Learned estimates of DFT results for materials that may not exist (not first-principles results)

When RbBaNO$_4$ (space group P2$_1$/m, No. 11) is calculated with ML-r²SCAN shifted to the HSE06 gap, the direct-transition absorption coefficient α(589 nm) is 0.0 per μm.
We ran ML-r²SCAN+rVV10 shifted to the HSE06 gap on RbNa3Br4 (space group Cmmm) and found that its direct-transition absorption coefficient α(589 nm) is 0.0 per μm.
We ran ML-r²SCAN shifted to the HSE06 gap on ThMg3As3 (space group R-3) and found that its direct-transition absorption coefficient α(589 nm) is 16.6 per μm.
We ran ML-r²SCAN+rVV10 shifted to the HSE06 gap on Zn$_2$CdGeTe$_3$Se (space group Cm, No. 8) and found that its direct-transition absorption coefficient α(589 nm) is 13.6 per μm.